Bi5SbSe4 [Immm]
functional: ML-r2SCAN+rVV10
absorption cross section per unit volume of a small sphere in water from 400 to 700 nm: 8.86 μm²/μm³